ML-HSE06 gives the point defect Zn_{Ga} in Ga2S3 (Cc) (remark: further charges may be stable) an acceptor ionization energy (0/1-) of 0.60 eV.
ML-HSE06 gives SrCaBiF2 (I4mm) an estimated band gap E_g of 0.00 eV.
ML-HSE06 gives non-crystalline La0.45Si0.3Ta0.25O1.01N0.593 (remark: a learned potential made the glass) an estimated bandgap with tail states of 3.80 eV.
ML-r2SCAN gives the point defect V_{Pt}⁰ in Pt7La2 (R-3m) (Pt-rich) an E_form of 1.12 eV.
ML-r2SCAN predicts that a dilute Ge impurity in Hf (P6_3/mmc) has an E_sol relative to the pure solute element of -0.63 eV.
ML-r2SCAN predicts that the (10-1) surface of Zn8Ge4Sn4SbP15 (P1) has a specific surface energy of 0.80 J/m².
ML-r2SCAN+rVV10 predicts that non-crystalline 58TiO2·18MgO·15SrO·9HfO2 (remark: a learned potential made the glass) has a volumetric mass density of 4.49 g/cm^3.
ML-r2SCAN+rVV10 with HSE06 band edges gives monolayer HfS2 on a Ru (11-20) electrode (remark: this method failed a lab check) an n-type Schottky barrier height of 0.63 eV.